Surrogate-model predictions for materials that may not exist (not calculations)

Within ML-r²SCAN+rVV10, Mn3O (P-31c) is found to have a shear modulus G of 58 GPa.